Machine-learning estimates, not calculations

Te2O5(100) [P21]/RbHoS2(11-20) [R-3m] interface | ML-r2SCAN+rVV10 | ideal work of separation (W_sep) 1.16 J/m2
ThGe(100) [Fm-3m]/HfW2(100) [Fd-3m] interface | ML-r2SCAN+rVV10 | ideal work of separation (W_sep) 3.21 J/m2
P63/mmc Ti2AlN(0001) on Fm-3m ThP(100) | ML-r2SCAN+rVV10 | ideal work of separation (W_sep) 2.93 J/m2
RuAs2(101) [Pnnm]/MnO2(100) [P42/mnm] interface | ML-r2SCAN+rVV10 | ideal work of separation (W_sep) 1.46 J/m2
NbIr3(100) [Pm-3m]/LiPb(10-11) [R-3m] interface | ML-r2SCAN+rVV10 | ideal work of separation (W_sep) 3 J/m2
SrHCl(001) [P4/nmm]/Ge(111) [Fd-3m] interface | ML-r2SCAN+rVV10 | ideal work of separation (W_sep) 0.31 J/m2
I4/mmm TaNi2(001) on P63/mmc NiSb(10-11) | ML-r2SCAN+rVV10 | ideal work of separation (W_sep) 3.51 J/m2
La(0001) [P63/mmc]/Ti3AlC2(0001) [P63/mmc] interface | ML-r2SCAN+rVV10 | ideal work of separation (W_sep) 2.69 J/m2
Pm-3m VRh3(100) on P63/mmc Dy(0001) | ML-r2SCAN+rVV10 | ideal work of separation (W_sep) 4.27 J/m2
WTe2(001) [Pmn21]/Y3Ge5(010) [Fdd2] interface | ML-r2SCAN+rVV10 | ideal work of separation (W_sep) 0.66 J/m2
P6/mmm ThNi2(0001) on Pm-3m HoRh(111) | ML-r2SCAN+rVV10 | ideal work of separation (W_sep) 3.97 J/m2
Zr5Si3(10-10) [P63/mcm]/Hf5Si3(10-10) [P63/mcm] interface | ML-r2SCAN+rVV10 | ideal work of separation (W_sep) 4.99 J/m2
NbIr(101) [P4/mmm]/CdSe(111)A [F-43m] interface | ML-r2SCAN+rVV10 (remark: this method failed a lab check: work of separation) | ideal work of separation (W_sep) 1.82 J/m2
As2Se3(010) [P21/c]/SnF3(110) [Fm-3m] interface | ML-r2SCAN+rVV10 | ideal work of separation (W_sep) 0.22 J/m2
Fd-3m ZnAl2O4(100) on P-4m2 Si3Ge(110) [diamond structure (100)] | ML-r2SCAN+rVV10 | ideal work of separation (W_sep) 2.53 J/m2
MoSi2(001) [I4/mmm]/VB(010) [Cmcm] interface | ML-r2SCAN+rVV10 | ideal work of separation (W_sep) 4.51 J/m2